{"compound": "La₂Pd₂Te", "space_group": "P4/mbm", "method": "ML-r2SCAN", "estimated E_gap [eV]": 0.0}
{"compound": "Au₃Sc(10-10)", "space_group": "P6₃/mmc", "method": "ML-r2SCAN", "electron work function [eV]": 4.7}
{"compound": "K2UO4", "space_group": "I4/mmm", "system": "Nb on U's site", "method": "ML-DD-RSH-CAM", "remark": "further charges may be stable", "acceptor ionization energy (0/-) [eV]": 3.0}
{"compound": "Y₂ZrN₃", "space_group": "P-3m1", "system": "interchange of one Y atom and one Zr atom, charge: 0", "method": "ML-r2SCAN", "formation energy of a pair of neighbouring anti-site defects [eV]": -0.1}
{"compound": "RbBa2ReN4", "space_group": "P21", "system": "(10-1) surface, from the bulk band edges", "method": "ML-r2SCAN", "IP [eV]": 2.5}
{"compound": "SrGa3Pd3PtAu2", "space_group": "P-6m2", "method": "ML-r2SCAN", "unscreened plasma frequency [eV]": 5.2}
{"compound": "CuCdGaS3", "space_group": "Cm", "method": "ML-HSE06", "electronic contribution to the dielectric constant": 6.1}
{"compound": "Y₈VNi₇Bi₈(111)", "space_group": "F-43m", "system": "from the bulk band edges", "method": "ML-HSE06", "IP [eV]": 4.0}
{"compound": "LaMg3InGa5Pd2", "space_group": "P4/mmm", "method": "ML-r2SCAN", "estimated E_gap [eV]": 0.0}
{"compound": "Ir8Zn5B4", "space_group": "Cmmm", "system": "(100) surface", "method": "ML-r2SCAN", "surface formation energy [J/m2]": 1.8}
{"compound": "amorphous SiO₂/HfO₂ interface modified by an oxide layer of 75 at.% Ga and 25 at.% La on a cation basis", "method": "ML-r2SCAN", "remark": "a learned potential made the glass; this method failed a lab check; the HfO2 is largely crystalline", "ΔVt [V]": -0.15}
{"compound": "Ta₃Al₈IrO₂₂", "space_group": "P2₁/c", "method": "ML-r2SCAN", "remark": "without LO-TO splitting", "highest Γ-point phonon frequency [cm⁻¹]": 924}
{"compound": "YH2 on InAs(001)", "method": "ML-r2SCAN with HSE06 band edges", "remark": "this method failed a lab check", "Schottky barrier to the conduction band [eV]": -0.6}
{"compound": "Cu₃VTe₄", "space_group": "P-43m", "system": "neutral Vac_{Te}, Te-rich chemical potentials", "method": "ML-r2SCAN+rVV10", "energy of formation [eV]": 3.4}
{"compound": "In₀.₁₈₇₅Ga₀.₈₁₂₅As₀.₆₂₅Sb₀.₃₇₅–Al₀.₇₅In₀.₂₅As heterointerface grown on GaSb(001)", "method": "ML-HSE06 + spin-orbit coupling", "remark": "this method failed a lab check", "barrier height for holes going from In₀.₁₈₇₅Ga₀.₈₁₂₅As₀.₆₂₅Sb₀.₃₇₅ to In₀.₂₅Al₀.₇₅As [eV]": 0.6}
{"compound": "SrSc₂Re₂Sb", "space_group": "Cmcm", "method": "ML-r2SCAN", "bulk elastic modulus [GPa]": 85}
{"compound": "Fm-3m YSe (100) deposited on Pm-3m BaSnO₃ (100)", "method": "ML-r2SCAN+rVV10", "remark": "this method failed a lab check", "W_sep [J/m2]": 2.7}
{"compound": "amorphous Bi56Au44 oxide", "method": "ML-r2SCAN with HSE06's shift", "remark": "a learned potential made the glass; this method failed a lab check", "estimated Tauc band gap [eV]": 2.9}
{"compound": "BaGa₂As₂", "space_group": "P2₁/c", "method": "ML-r2SCAN", "bulk elastic modulus [GPa]": 44}
{"compound": "PtSn2 on Ga2AsP(110)", "method": "ML-r2SCAN with HSE06 band edges", "remark": "this method failed a lab check", "Schottky barrier to the conduction band [eV]": 1.2}
{"compound": "Ba2AsSe", "space_group": "P4/mmm", "method": "ML-r2SCAN", "electron-phonon resistivity at 300 K [micro-ohm cm]": 61}
{"compound": "Pm-3m PrCd (100)/I4₁22 CdAs₂ (100) contact", "method": "ML-r2SCAN+rVV10 with HSE06 band edges", "remark": "this method failed a lab check; 4f levels left out", "Schottky barrier to the conduction band [eV]": 0.0}
{"compound": "orthorhombic Ca₂Sn", "system": "Caᵢ", "method": "ML-r2SCAN with HSE06 band edges", "remark": "further charges may be stable", "charge-state transition level (+/0) referenced to the VBM [eV]": 0.4}
{"compound": "Cs₂NaRhF₆", "space_group": "Fm-3m", "method": "ML-r2SCAN", "estimated E_gap [eV]": 2.6}
{"compound": "C₇H₁₉Cl₂CuN₃", "space_group": "P-1", "method": "ML-r2SCAN+rVV10", "G-modulus [GPa]": 6}
{"compound": "a-Ge₄₃In₁₉Se₂₈Te₁₀", "method": "ML-r2SCAN+rVV10", "remark": "a learned potential made the glass", "modulus of elasticity [GPa]": 42}
{"compound": "KNb₀.₅Ta₀.₅O₃–SrHf₀.₅Zr₀.₅O₃ heterointerface grown on SrZr₀.₇₅Sn₀.₂₅O₃(001)", "method": "an ML model of a dielectric-dependent hybrid + spin-orbit coupling", "remark": "this method failed a lab check", "barrier height for holes going from KTa₀.₅Nb₀.₅O₃ to SrZr₀.₅Hf₀.₅O₃ [eV]": 0.6}
{"compound": "Zr", "space_group": "Im-3m", "system": "single nickel impurity atom", "method": "ML-r2SCAN", "heat of solution ΔH_sol from the pure element [eV]": 0.3}
{"compound": "a-Si₀.₆₄Al₀.₃₆O₁.₀₄₇N₀.₅₁₆", "method": "ML-r2SCAN", "remark": "a learned potential made the glass", "formation energy [eV per atom]": -2.3}
{"compound": "β-AlGaO₃–β-Al₀.₅In₀.₂₅Ga₁.₂₅O₃ heterointerface grown on β-Ga₂O₃(−201)", "method": "an ML model of a dielectric-dependent hybrid + spin-orbit coupling", "remark": "this method failed a lab check", "barrier height for holes going from β-AlGaO₃ to β-Al₀.₅In₀.₂₅Ga₁.₂₅O₃ [eV]": -0.3}
{"compound": "a-Mg₀.₉₄Y₀.₀₆O₀.₅₄₈N₀.₃₂₂", "method": "ML-r2SCAN with HSE06's shift", "remark": "a learned potential made the glass; this method failed a lab check", "estimated Tauc band gap [eV]": 2.7}
{"compound": "La₂MgRu₄P₃", "space_group": "P-4m2", "method": "ML-r2SCAN", "unscreened plasma frequency [eV]": 3.1}